Rough figures, taken from calculations and perturbed at random.

The value we adopt for the approximate HSE metastable transition level below conduction band (0/-1) of C on O's site next to F on O's site in monoclinic HfO2 (P21/c) is 3.24 eV.
What does approximate r2SCAN+rVV10 with HSE06 band edges give for the hole barrier from the lower sheet into the upper of 1L-Bi$_{2}$Te$_{2}$Se/1L-HfNBr (remark: this method failed a lab check: barrier for holes)? -1.4 eV.
Evaluating the migration barrier (in all three dimensions) for As$_\text{i}$ migration in diamond-cubic carbon (Fd$\bar{3}$m, q = +1, unpaired electrons: 2) (remark: If the spin changes on the way, to 0 unpaired electrons, the barrier in r2SCAN could be as low as 7.98 eV; If the spin changes on the way, to 0 unpaired electrons, the barrier in HSE06 could be as low as 7.86 eV) with approximate HSE gives 8.4 eV.
The hole barrier from the lower sheet into the upper that approximate r2SCAN+rVV10 with HSE06 band edges assigns to 1L-MoTeSe/1L-ZrSSe (remark: this method failed a lab check: barrier for holes) is -0.68 eV.
This section concerns the Y$_\text{Ti}$–N$_\text{O}$ center in anatase titanium dioxide, whose metastable transition level above valence band (-1/-2) in approximate HSE is 2.22 eV.
This section concerns the Be$_\text{Ga}$ defect in β-gallium oxide (C2/m), whose transition level above valence band (0/-1) in approximate r²SCAN is 0.45 eV.
Going by approximate HSE, the metastable transition level below conduction band (+1/0) for the S$_\text{C}$–N$_\text{C}$ center in carbon (Fd$\bar{3}$m) should be 0.96 eV.
For the segregation energy (from the interior of Ge) for the F interstitial at the interface between Ge and the Si(110) substrate (1.59×10¹⁴ per cm²), the approximate r²SCAN value is 0.04 eV.
For Pm-3m BaZrO3(100) on Pnma Ca2Si(100), the valence offset (film less substrate) at the approximate r2SCAN+rVV10 with HSE06 band edges level of theory is about -4.17 eV.
Within approximate r2SCAN+rVV10 with HSE06 band edges, the electron barrier from the lower sheet into the upper for 1L-YOI/1L-MoS$_{2}$ comes to 1.81 eV.
The approximate HSE number for the binding energy (positive if they attract) (between neutral defects) of the In$_\text{Zn}$–Cl$_\text{Se}$ center in zinc-blende ZnSe is 1.46 eV.
For reference, the approximate HSE binding energy (positive if they attract) (B_Be(+1) + v_Be(-2) → B_Be–v_Be(-1)) for B on Be's site next to a vacancy of Be in wurtzite BeO (P63mc) is 1.43 eV.
The approximate HSE data give the shift of the band offsets (Al0.5Ga0.5As less GaAs) for substitutional Fe on the Al or Ga site at the Al$_{0.5}$Ga$_{0.5}$As/GaAs(001) heterointerface (1.56×10¹⁴ per cm²) as 0.02 eV.
